ML-r²SCAN with HSE06 band edges predicts that a film of Pd2B on 4H-SiC(000-1) (remark: this method failed a lab check) has an E_c − E_F at the interface of 1.09 eV.